crystal; symmetry; method; ΔE_f [eV per atom]
tetragonal Nb₂RhTa; P4₂/mmc; ML-DFT (r2SCAN); -0.34